Machine-learning estimates, not calculations

| compound | method | remark | work of separation W$_{sep}$ [J/m²] |
|---|---|---|---|
| strontium(0001)/rhombohedral lanthanum aluminate (10$\bar{1}$4) stack | surrogate r²SCAN+rVV10 | this method failed a lab check: work of separation | 1.08 |
| film of nickel monoaluminide (110) on yttrium orthovanadate (110) (zircon structure) | surrogate r²SCAN+rVV10 | this method failed a lab check: a work of adhesion's change between two substrates | 0.8 |
| film of iridium(001) on zirconia(110) (polar orthorhombic hafnia structure) | surrogate r²SCAN+rVV10 | this method failed a lab check: a work of adhesion's change between two substrates | 1.82 |
| Pm-3m NiAl(110) on P-1 Te3SeO8(001) | surrogate r²SCAN+rVV10 | this method failed a lab check: work of separation | 0.54 |
| titanium trialuminide (101)/tellurium dioxide (100) stack | surrogate r²SCAN+rVV10 | this method failed a lab check: work of separation | 3.07 |
| P63/mmc MoS2(0001) on Pnma LaLuO3(100) | surrogate r²SCAN+rVV10 | - | 0.46 |
| palladium(100)/titanium diantimonide (101) stack | surrogate r²SCAN+rVV10 | - | 3.59 |
| Im-3m Ta(100) on Pnma LaInO3(100) | surrogate r²SCAN+rVV10 | this method failed a lab check: work of separation | 3.25 |
| V$_3$B$_4$(001)/Nb$_3$B$_2$(100) stack | surrogate r²SCAN+rVV10 | - | 5.32 |
| Ti$_5$Se$_4$(100)/zinc tin phosphide (110) stack | surrogate r²SCAN+rVV10 | this method failed a lab check: work of separation | 0.69 |
| Ge$_2$ON$_2$(110)/aluminum antimonide (110) stack | surrogate r²SCAN+rVV10 | - | 1.41 |
| diplatinum silicide (101)/palladium monotelluride (10$\bar{1}$1) stack | surrogate r²SCAN+rVV10 | - | 1.94 |
| tantalum arsenide (101)/dititanium carbide (110) stack | surrogate r²SCAN+rVV10 | - | 3.51 |
| tantalum diarsenide (20$\bar{1}$)/CaMg$_2$Bi$_2$(10$\bar{1}$1) stack | surrogate r²SCAN+rVV10 | this method failed a lab check: work of separation | 0.8 |
| indium(110)/InGaN$_2$(110) [wurtzite (10-10)] stack | surrogate r²SCAN+rVV10 | this method failed a lab check: work of separation | 1.47 |
| molybdenum(100)/pentamolybdenum trisilicide (100) stack | surrogate r²SCAN+rVV10 | - | 4.9 |